Note: every value here is a machine-learned estimate of the named method's result; none was calculated or measured. Some random noise has been added.

The relaxed adhesion energy (work per area to split the interface, minimized over which surface keeps the impurity) obtained with ML-estimated r²SCAN+rVV10 for the interface between AgMg(110) and ZnTiO$_3$(0001) (ilmenite structure) containing 7.9 atoms/nm² of H (remark: this method failed a lab check: a work of adhesion's change between two substrates) is 1.3 J m-2.
Based on ML-estimated r²SCAN+rVV10, the relaxed work of adhesion for CuPd(110) in contact with La$_2$SiO$_5$($\bar{1}$01) (X1 oxyorthosilicate structure) across an interface containing 2.8 atoms of Mn per square nanometre (remark: this method failed a lab check: a work of adhesion's change between two substrates) is estimated at about 1.6 J m-2.
Property: relaxed work of adhesion; system: a film of Cu(111) on LaScO$_3$(100) (orthorhombic perovskite structure) with 5.1 atoms of F per square nanometre at the interface (remark: this method failed a lab check: a work of adhesion's change between two substrates); ML-estimated r²SCAN+rVV10 value: about 1.8 J m-2.
For reference, the ML-estimated r2SCAN interfacial work of separation (both surfaces relaxed, impurity retained by the one that binds it more strongly) for Pt(001) on PtCoO$_2$(01$\bar{1}$2) (delafossite structure) with O at a coverage of 0.89 ML where the two meet (remark: not checked against measurements) is 1.6 J m-2.
Turning to the Al(001)/TiSi$_2$(111) (C54 structure) boundary decorated with B at a coverage of 1/3 ML (remark: not checked against measurements), the ML-estimated r2SCAN impurity-modified work of separation amounts to 1.95 J m-2.
Going by ML-estimated r²SCAN+rVV10, the relaxed adhesion energy (work per area to split the interface, minimized over which surface keeps the impurity) for the Ti(0001)/CaF$_2$(111) (fluorite structure) stack with a sheet density of 1.1e15 Si atoms per cm² between the layers (remark: this method failed a lab check: a work of adhesion's change between two substrates) should be 0.5 J m-2.
Method: ML-estimated r2SCAN; property: relaxed work of adhesion; structure: Ni(111) on Y$_2$O$_3$(110) (bixbyite structure) with Cl at a dose of 8.8e14 cm^-2 between them (remark: not checked against measurements); value: about 0.1 J m-2.
For reference, the ML-estimated r²SCAN+rVV10 relaxed separation work (lower of the values for leaving the impurity on the film or on the substrate) for the Al(111)/Nb-ended NbB$_2$(0001) (aluminium diboride structure) interface after the addition of 6.9e14 O atoms per square centimetre (remark: this method has passed no lab check, and failed one on pairs that react) is about 1.9 J m-2.
